Approximate values from a learned model for possibly hypothetical materials (not simulated directly):

Rb<sub>2</sub>Ba<sub>3</sub>Mo<sub>3</sub>Re<sub>2</sub>O<sub>20</sub> (space group Cc); ML-HSE06; predicted band gap: 4.38 eV
P3<sub>1</sub>21 Te(10-10) on top of P2<sub>1</sub>/c ZrO<sub>2</sub>(110); ML-r2SCAN+rVV10 (remark: this method failed a lab check); work of separation: 0.44 J m⁻²
amorphous Be0.9In0.1O1.05 on monolayer MoS2; ML-r2SCAN with hybrid band edges (remark: a learned potential made the glass; this method failed a lab check); conduction band lineup (Be<sub>0.9</sub>In<sub>0.1</sub>O<sub>1.05</sub> measured from MoS<sub>2</sub>): 2.61 eV
amorphous (ZrO<sub>2</sub>)<sub>0.553</sub>(BaO)<sub>0.383</sub>(Nb<sub>2</sub>O<sub>5</sub>)<sub>0.064</sub>; ML-r2SCAN with HSE06's shift (remark: a learned potential made the glass; this method failed a lab check); predicted optical band gap E<sub>g</sub> from the Tauc plot: 4.91 eV
CoSi<sub>2</sub>Ge (space group P-4m2), Ge–Si antisite pair, charge: 0; ML-r2SCAN; total energy change on exchanging the positions of two nearby atoms: -0.25 eV
amorphous Hf<sub>0.8</sub>Lu<sub>0.2</sub>O<sub>0.91</sub>N<sub>0.66</sub>; ML-r2SCAN (remark: a learned potential made the glass); static dielectric constant: 22.8
Pu<sub>2</sub>MgAlCo<sub>2</sub> (space group P-1); ML-r2SCAN; free-carrier plasma frequency: 1.59 eV
C<sub>10</sub>H<sub>10</sub>N<sub>4</sub>O<sub>6</sub> (01-1) (space group P-1); ML-r2SCAN+rVV10; E<sub>vac</sub> − E<sub>VBM</sub>: 6.15 eV
I4<sub>1</sub>/a CaWO<sub>4</sub>(001)/Fm-3m Cs<sub>2</sub>SCl<sub>6</sub>(111) interface; ML-r2SCAN+rVV10 with HSE06 band edges; valence band lineup (CaWO<sub>4</sub> measured from Cs<sub>2</sub>SCl<sub>6</sub>): -1.16 eV
Ia-3 In<sub>2</sub>O<sub>3</sub>(110)/Fd-3m Ge(110) interface; ML-r2SCAN+rVV10 with HSE06 band edges; valence band lineup (In<sub>2</sub>O<sub>3</sub> measured from Ge): -3.09 eV
Ba<sub>0.5</sub>Ca<sub>0.5</sub>SnO<sub>3</sub>/LaScO<sub>3</sub> heterojunction, (001) orientation, at the in-plane lattice constant of SrZr<sub>0.5</sub>Hf<sub>0.5</sub>O<sub>3</sub>; an ML model of a dielectric-dependent hybrid with spin–orbit coupling (remark: this method failed a lab check); valence band lineup (Ba<sub>0.5</sub>Ca<sub>0.5</sub>SnO<sub>3</sub> measured from LaScO<sub>3</sub>): -0.66 eV
amorphous Al92Ta8 oxide; ML-HSE06 (remark: a learned potential made the glass); predicted band gap including tail states: 5.23 eV
CHBN<sub>2</sub> (space group Cm); ML-r2SCAN and r2SCAN+rVV10; ε<sub>∞</sub>: 3.51
Mn<sub>4</sub>Fe<sub>3</sub> (0001) (space group P6/mmm); ML-BEEF-vdW, on RPBE's structures; OH adsorption energy (BEEF-vdW): -0.98 eV
HoScNb2Te2 (space group R3m); ML-r2SCAN; ΔH<sub>f</sub>: -0.71 eV/atom
Ba2InBiP (space group P21/m); ML-r2SCAN+rVV10; compression modulus: 28.5 GPa
Ba<sub>2</sub>SrTeO<sub>6</sub> (space group R-3), La<sub>Ba</sub> defect, in the growth that favours it most; ML-r2SCAN with HSE06 band edges (remark: further charges may be stable); defect formation energy at mid-gap: 0.40 eV
TiCu<sub>2</sub>Al on a ZnO(10-10) substrate; ML-r2SCAN; interface energy E<sub>int</sub>: -0.83 J m⁻²
KTa0.5Nb0.5O3/NaTaO3 on YInO3(001); an ML model of a dielectric-dependent hybrid with spin–orbit coupling (remark: this method failed a lab check); conduction band lineup (NaTaO<sub>3</sub> measured from KTa<sub>0.5</sub>Nb<sub>0.5</sub>O<sub>3</sub>): 0.68 eV
Er<sub>4</sub>Ni<sub>3</sub>Ga (space group Pmm2); ML-LDA; ΔH<sub>f</sub>: -0.54 eV/atom
amorphous Co36Hf35Y29 oxide; ML-r2SCAN+rVV10 (remark: a learned potential made the glass); formation energy E<sub>f</sub>: -3.22 eV/atom
P6222 TaGe2(10-10) on Pm-3m VRh3(110); ML-r2SCAN+rVV10 (remark: this method failed a lab check); work of separation: 4.70 J m⁻²
I4/mmm Na<sub>3</sub>PaF<sub>8</sub>(001)/I-42d CuGaS<sub>2</sub>(110) interface; ML-r2SCAN+rVV10 with HSE06 band edges; valence band lineup (Na<sub>3</sub>PaF<sub>8</sub> measured from CuGaS<sub>2</sub>): -4.02 eV
amorphous Ge<sub>17</sub>As<sub>16</sub>Se<sub>67</sub> (at.%); ML-r2SCAN (remark: a learned potential made the glass); static dielectric constant: 8.7
NdScGe (space group I4/mmm), Sc–Ge antisite pair, charge: 0; ML-r2SCAN; total energy change on exchanging the positions of two nearby atoms: 2.77 eV
BaLaAlS4 (space group P21/m), (001) surface; ML-r2SCAN+rVV10; E<sub>vac</sub> − E<sub>VBM</sub>: 3.79 eV
AgCo (space group Pm-3m); ML-r2SCAN; compression modulus: 130 GPa
Fr<sub>2</sub>NaCoH<sub>6</sub> (space group P-3m1); ML-r2SCAN; hole eff. mass: 48 m₀
SrRh<sub>2</sub>Zn<sub>2</sub> (space group I4/mmm); ML-r2SCAN; compression modulus: 92 GPa
CdSc<sub>2</sub>O<sub>4</sub> (space group Cmcm); ML-r2SCAN; predicted band gap: 3.06 eV
Sr6TeSe2S3 (space group C2/m), Sr and Se on each other's sites, charge: 0; ML-r2SCAN+rVV10; total energy change on exchanging the positions of two nearby atoms: 8.71 eV
RbNdF4 (space group R-3m), Rb migration by the vacancy mechanism, charge: 2, path: the easiest; ML-r2SCAN on a learned potential's paths; migration energy ΔE<sub>m</sub>: 0.87 eV